Predictions of a model fitted to DFT for known or invented materials:

formula, symmetry, method, result
Ca3GaSbO7, I4mm, ML-r2SCAN+U and HSE06, "highest transverse thin-film piezoelectric coefficient e31,f 1.0 C/m²"
SrCo2(PO4)2, R-3, ML-r2SCAN+U shifted to the HSE06 gap, ordinary index no at 589 nm (E ⊥ c) 1.8